Estimates from a network trained on simulations for possibly hypothetical materials (not simulated directly):

Q: What does ML-DFT (r2SCAN) give for Ta5B6 in contact with AlGaN2 (0001)?
A: The interfacial energy is 1.5 J/m².

Task: estimate the ML-DFT (r2SCAN) result for Tm in contact with ZnO (10-10).
Answer: interfacial energy -7.1 J/m²

Q: What does ML-DFT (r2SCAN) give for ScB12 in contact with BP (001)?
A: The interfacial energy is 1.8 J/m².

Q: What does ML-DFT (r2SCAN) give for TaC in contact with InP (100)?
A: The interfacial energy is 1.0 J/m².

Task: estimate the ML-DFT (r2SCAN) result for TaRu in contact with Ga2AsSb (001).
Answer: interfacial energy 0.5 J/m²

Task: estimate the ML-DFT (r2SCAN) result for Hf2Ga in contact with N-terminated diamond (100).
Answer: interfacial energy 1.3 J/m²

Q: What does ML-DFT (r2SCAN) give for V3Pd in contact with β-Ga2O3 (100)?
A: The interfacial energy is -0.2 J/m².

Q: What does ML-DFT (r2SCAN) give for La in contact with InGaAs2 (110)?
A: The interfacial energy is -3.8 J/m².

Task: estimate the ML-DFT (r2SCAN) result for Be5Au in contact with GaAs (100).
Answer: interfacial energy 1.0 J/m²

Q: What does ML-DFT (r2SCAN) give for YIn on GaN(000-1)?
A: The interfacial energy is 0.4 J/m².

Q: What does ML-DFT (r2SCAN) give for WB on Ga2AsSb(110)?
A: The interfacial energy is 1.7 J/m².

Q: What does ML-DFT (r2SCAN) give for Y2C on 3C-SiC(001)?
A: The interfacial energy is 1.1 J/m².

Q: What does ML-DFT (r2SCAN) give for ErGa2 in contact with ZnO (0001)?
A: The interfacial energy is -3.1 J/m².

Q: What does ML-DFT (r2SCAN) give for RhO2 in contact with InAlP2 (001)?
A: The interfacial energy is -4.9 J/m².

Q: What does ML-DFT (r2SCAN) give for Ti5Sn3 on 6H-SiC(0001)?
A: The interfacial energy is 1.5 J/m².

Q: What does ML-DFT (r2SCAN) give for NbB in contact with InAlAs2 (110)?
A: The interfacial energy is 1.6 J/m².

Task: estimate the ML-DFT (r2SCAN) result for ErGa3 on AlP(001).
Answer: interfacial energy 0.3 J/m²

Task: estimate the ML-DFT (r2SCAN) result for Hf5Si3 in contact with AlP (001).
Answer: interfacial energy 0.7 J/m²

Task: estimate the ML-DFT (r2SCAN) result for Al in contact with diamond (100).
Answer: interfacial energy 3.4 J/m²

Task: estimate the ML-DFT (r2SCAN) result for PdTe2 in contact with 6H-SiC (000-1).
Answer: interfacial energy 1.2 J/m²

Q: What does ML-DFT (r2SCAN) give for ZrNi3 in contact with GaP (110)?
A: The interfacial energy is 0.6 J/m².

Q: What does ML-DFT (r2SCAN) give for Ta3B4 in contact with CdTe (001)?
A: The interfacial energy is 1.7 J/m².

Q: What does ML-DFT (r2SCAN) give for LaSi2 in contact with AlN (10-10)?
A: The interfacial energy is 1.5 J/m².

Task: estimate the ML-DFT (r2SCAN) result for VB2 in contact with ZnSe (001).
Answer: interfacial energy 1.7 J/m²